Estimates from a network trained on simulations for known or invented materials:

formula  symmetry  case  method  remark  result
Na2S2O7  Imma  -  ML-DFT (r2SCAN)  without LO-TO splitting  highest optical phonon frequency at Γ 1294 cm^-1
a-SiO2/(Be,V)O_x/a-HfO2 (Be:V = 75:25 in the interlayer)  -  -  ML-DFT (r2SCAN)  a learned potential made the glass; this method failed a lab check; the HfO2 is largely crystalline  gate threshold voltage shift 0.089 V
ScCu2In6  Immm  -  ML-DFT (r2SCAN)  -  predicted E_gap 0.00 eV
Ca2CrNbO6  I4/m  neutral Ca vacancy defect, Ca-rich  ML-r2SCAN+U  -  formation energy 7.63 eV
CaSiB (20-23)  P-6m2  -  ML-DFT (PBEsol)  -  work function Φ 3.37 eV
Ag2CdTiS4  I-42m  Cd vacancy defect, in the growth that favours it most  ML-r2SCAN with HSE06 band edges  further charges may be stable  formation energy (E_F = E_g/2) 1.07 eV
tetragonal RuIn3 (001) on rhombohedral NaRhO2 (0001)  -  -  ML-r2SCAN+rVV10  this method failed a lab check  W_sep 1.22 J/m2
amorphous Mg0.61Si0.33K0.06O1.3  -  -  ML-DFT (r2SCAN)  a learned potential made the glass  ε_s 8.0
C15H13N3O4 (001)  P21  -  ML-RPBE  -  energy of adsorption of OH (GGA-RPBE) 1.25 eV
Mg6Ti8N7  P-3m1  -  ML-DFT (r2SCAN)  -  shear modulus 74 GPa
face-centered cubic Pt  -  dilute Mo solute  ML-DFT (r2SCAN)  -  solution energy relative to the elemental solute -1.81 eV
Nd3MnGaS7  P63  Mn vacancy defect  ML-hybrid DFT (HSE06)  further charges may be stable; 4f levels left out  ε(0/+) − E_v 0.22 eV
amorphous Ge0.9Si0.1O2 on GaN  -  -  ML-r2SCAN with hybrid band edges  a learned potential made the glass; this method failed a lab check  electron tunneling barrier 1.14 eV
Sr6BiO8 (311)  Fm-3m  -  an ML model of the study of adsorption in HSE06+D4 (starting from r2SCAN's structures)  -  adsorption energy E_ads of OH calculated using HSE06 with the D4 dispersion correction -0.45 eV
vanadium pentoxide (001) with a nickel (001) overlayer  -  -  ML-r2SCAN+rVV10  this method failed a lab check  W_sep 1.50 J/m2
thallium contact on Ga2AsSb (001)  -  -  ML-r2SCAN with HSE06 band edges  this method failed a lab check  barrier height Φ_Bn 0.30 eV